Machine-learning estimates, not calculations

According to estimated DFT-HSE06, As on Si's site next to Cu on Si's site in α-quartz SiO2 (P3221) has a pairing energy for As_Si^+ + Cu_Si^- ⇌ (As_Si-Cu_Si)^0 (> 0 is attractive) of 1.63 eV. According to ML-DFT-HSE06, a sulfur dopant on a nitrogen site neighboring a lithium interstitial defect in wurtzite AlN (remark: shallow levels aren't counted) has a (+/0) charge transition level above the VBM of 4.73 eV.